Surrogate-model predictions

surrogate r²SCAN+rVV10 run on ScB₂(10-11) (P6/mmm)/GaF₃(10-14) (R-3c) (remark: this method failed a lab check: work of separation) finished: interface separation energy = 2.32 J/m2
surrogate r²SCAN+rVV10 run on Ta₃AlC₂(0001) (P6₃/mmc)/ZrRh₃(110) (Pm-3m) finished: interface separation energy = 5.76 J/m2
surrogate r²SCAN+rVV10 run on P-3m1 TiTe2(0001) on Fm-3m NbN(100) finished: interface separation energy = 1.18 J/m2
surrogate r²SCAN+rVV10 run on LaRu₂(100) (Fd-3m)/SrS(100) (Fm-3m) (remark: this method failed a lab check: work of separation) finished: interface separation energy = 1.09 J/m2
surrogate r²SCAN+rVV10 run on P-6m2 MoP(0001) on F-43m LiAlSi(110) (remark: this method failed a lab check: work of separation) finished: interface separation energy = 3.44 J/m2
surrogate r²SCAN+rVV10 run on P-3m1 CaMg2Sb2(0001) on C2/c Nb2O5(100) finished: interface separation energy = 0.9 J/m2
surrogate r²SCAN+rVV10 run on R-3m Bi(0001) on P4/nmm BiOF(001) (remark: this method failed a lab check: work of separation) finished: interface separation energy = 0.31 J/m2
surrogate r²SCAN+rVV10 run on P63/mmc NiSb(10-10) on P21/c ZnAs2(100) (remark: this method failed a lab check: work of separation) finished: interface separation energy = 0.65 J/m2
surrogate r²SCAN+rVV10 run on IrO₂(100) (P4₂/mnm)/NbB(001) (Cmcm) finished: interface separation energy = 4.98 J/m2
surrogate r²SCAN+rVV10 run on NbPd₃(112) (I4/mmm)/NbGe₂(0001) (P6₂22) finished: interface separation energy = 3.84 J/m2
surrogate r²SCAN+rVV10 run on WP₂(021) (Cmc2₁)/Ti(0001) (P6₃/mmc) finished: interface separation energy = 4.55 J/m2
surrogate r²SCAN+rVV10 run on PdAs₂(100) (Pa-3)/ZnGa₂O₄(100) (Fd-3m) (remark: this method failed a lab check: work of separation) finished: interface separation energy = 1.46 J/m2